Estimates, from a fitted model

# ML-estimated band gap [eV]; ML-estimated bulk modulus [GPa]
Sr₂Co₀.₀₈Ni₀.₉₂SeO₆ is 3.4 127
H₂₄B₄₀S₂ (P-1) is 3.4 24.2